LaPtCrO6 (P-31c) / ML-DFT-r2SCAN / estimated electronic band gap 0.07 eV
ZnBeS2 (R3m) / ML-HSE06+D3 / ion-clamped dielectric constant 5.05
trigonal Ni11Ge2P3 (P3m1, #156) / ML-DFT-PBEsol / incompressibility 203 GPa
P42/nmc HgI2(001) on Fm-3m CsH(100) / ML-r²SCAN+rVV10 with HSE06 band edges / valence band lineup (HgI2 measured from CsH) -1.56 eV